A fitted model's guesses for possibly hypothetical materials (not calculations)

compound	method	remark	E$_{c}$ − E$_{F}$ at the interface [eV]
1L HfS$_{2}$/TiSe$_{2}$	ML-r2SCAN+rVV10 with HSE06 band edges	this method failed a lab check	0.58